Estimated by a model fitted to DFT

| crystal | symmetry | case | functional | result |
|---|---|---|---|---|
| SiC | P63mc | -1 state of Bi_C with a neighbouring V_C, 4H | ML-predicted r2SCAN | diffusion barrier 4.77 eV |
| monoclinic HfO2 | - | lithium interstitial next to a lithium atom at an interstitial site | ML-estimated HSE06 | binding energy (positive if they attract) (Li_i(-1) + Li_i(+1) → Li_i–Li_i(0)) 0.75 eV |